The numbers that follow are not calculations or measurements: all are machine-learned estimates of what the specified method would give. Some random noise has been added.

ML-predicted r2SCAN+rVV10 predicts the film-substrate work of separation (including relaxation, with the impurity remaining on the surface where it is more stable) for a layer of Pt(111) on a substrate of SnO$_2$(101) with 1.0e15 atoms/cm² of O sandwiched between them (remark: this method failed a lab check: a work of adhesion's change between two substrates) to be 1.2 J m⁻².
Property: binding energy (positive if they attract) (between neutral defects); system: a vacancy of In next to Sn on In's site in zinc-blende InP (F-43m); ML-predicted DFT-HSE06 value: 1.3 eV.
The short answer is that the ML-predicted r2SCAN+rVV10 relaxed interfacial work of separation for tetragonal zirconia-structured ZrO$_2$(101) coated with W(110), with 13.2 N atoms per square nanometre at the boundary (remark: this method failed a lab check: a work of adhesion's change between two substrates) is about 1.2 J m⁻².
Modelling an interstitial Hf atom located at the Ge(110)/FeGe boundary (remark: an idealized interface) with ML-predicted DFT-r2SCAN, one finds that the segregation energy (energy change on moving the dopant from inside the semiconductor to its most stable interface site) is -3.75 eV.
Question: For a defect pair of a chromium atom occupying a silicon lattice site and a fluorine atom occupying an oxygen lattice site in sinoite (Si2N2O), what is the binding energy (positive if they attract) (between neutral defects) in ML-predicted DFT-HSE06? Answer: about 4.96 eV.
ML-predicted DFT-r2SCAN dopant segregation energy for V$_3$Si on SiGe(110) with Te substituting for Si at the interface (remark: an idealized interface): about -2.41 eV.
The short answer is that the ML-predicted DFT-HSE06 binding energy (positive if they attract) (between neutral defects) for the (Zn_Ti + O_i) complex in anatase (titania) is about 0.3 eV.
For the S$_{i}$–Au$_{i}$ complex in diamond-cubic Ge (Fd$\bar{3}$m, cubic), the ML-predicted DFT-HSE06 association energy (positive = bound) for neutral pair from neutral constituents is about 1.1 eV.
For the Ni interstitial at the Mo$_3$Ge (A15)/Si(110) interface (remark: an idealized interface), the best-site segregation energy (interface minus semiconductor interior) at the ML-predicted DFT-r2SCAN level of theory is -1.9 eV.
Using ML-predicted DFT-r2SCAN, we find that the segregation energy per dopant atom for an interstitial Hf atom at the interface of Si(100) with an overlayer of NiGe (remark: an idealized interface) is -2.44 eV.
Within the ML-predicted DFT-r2SCAN approximation, the interfacial dopant segregation energy for interstitial S at the plane of contact between BaGe and Si(111) (remark: an idealized interface) takes the value about -4.3 eV.
